Output of a DFT surrogate for possibly hypothetical materials (not calculations):

Compound, Space group, Theory, Direct absorption coefficient at 589 nm [per μm]
Mg₂Mn₂CoF₁₁, I222, ML-r2SCAN+U shifted to the HSE06 gap, 0.0